Machine-learning estimates, not calculations

{"formula": "Pm-3m YMg(110) on P63/mcm Y5Si3(10-10)", "xc": "surrogate r2SCAN+rVV10", "W_sep [J/m²]": 2.11}
{"formula": "LaZn(110) [Pm-3m]/ScSe(100) [Fm-3m] interface", "xc": "surrogate r2SCAN+rVV10", "W_sep [J/m²]": 1.16}
{"formula": "Cu(111) [Fm-3m]/GeS(100) [Pnma] interface", "xc": "surrogate r2SCAN+rVV10", "remark": "this method failed a lab check: work of separation", "W_sep [J/m²]": 1.17}
{"formula": "ZnSiN2(010) [Pna21]/FeP2(010) [Pnnm] interface", "xc": "surrogate r2SCAN+rVV10", "W_sep [J/m²]": 2.42}
{"formula": "YAlO3(001) [Pnma]/Rb2TeCl6(110) [Fm-3m] interface", "xc": "surrogate r2SCAN+rVV10", "W_sep [J/m²]": 0.39}
{"formula": "Pm-3m TmAu(111) on P63/mmc Mg(0001)", "xc": "surrogate r2SCAN+rVV10", "W_sep [J/m²]": 1.83}
{"formula": "ThSe(100) [Fm-3m]/Ni3Si(111) [Pm-3m] interface", "xc": "surrogate r2SCAN+rVV10", "W_sep [J/m²]": 2.7}
{"formula": "P-62m TaN(10-11) on I41md NbAs(001)", "xc": "surrogate r2SCAN+rVV10", "W_sep [J/m²]": 3.86}